crystal & space group & case & functional & remark & result \\
\hline
SnAgSc & P$\bar{6}$2m & - & ML-r2SCAN meta-GGA & - & intensity reflection coefficient at 450 nm 51.1 % \\
Au$_{2}$ScLa & P4/mmm & - & ML-r2SCAN meta-GGA & - & Θ$_{D}$ 193 K \\
antifluorite potassium sulfide (111)/tetragonal BaCu$_{2}$O$_{2}$ (100) & - & - & ML-r2SCAN+rVV10 with HSE06 band edges & - & conduction band offset E$_{c}$(K$_{2}$S) − E$_{c}$(BaCu$_{2}$O$_{2}$) -0.01 eV \\
Mg$_{3}$Cs$_{2}$Cl$_{8}$ & C2/m & - & ML-r2SCAN + SOC & - & conduction-band spin-splitting coefficient α 0.0000 eV Å \\
MgSnB$_{2}$O$_{6}$ & R$\bar{3}$ & Al$_{\mathrm{Mg}}$, growth conditions giving the lowest defect formation energy & ML-r2SCAN with HSE06 band edges & further charges may be stable & formation energy E$_{f}$ of the defect with charge +1 for a Fermi level at the top of the valence band -2.95 eV \\
KTlBr$_{2}$ & R$\bar{3}$m & - & ML-r2SCAN+rVV10 shifted to the HSE06 gap & - & direct optical absorption onset E$_{onset}$ at 1 μm⁻¹ 4.39 eV \\
R-3m Ca2PI(0001) on Cmc21 Si2N2O(110) & - & - & ML-r2SCAN+rVV10 with HSE06 band edges & - & conduction band offset E$_{c}$(Ca$_{2}$PI) − E$_{c}$(Si$_{2}$N$_{2}$O) -3.05 eV \\
As$_{4}$GaBi & P4/mmm & - & ML-r2SCAN meta-GGA & - & lowest free-carrier plasma energy 3.39 eV \\